Values estimated by a neural network for real and hypothetical materials

With ML-DFT-r2SCAN, we obtain for Bi2Cu2O5 in R-3m a predicted band gap E_g of 0.00 eV. Calculations on YLuCu2O5 in P-1 with ML-DFT-HSE06 yield a predicted band gap E_g of 3.12 eV.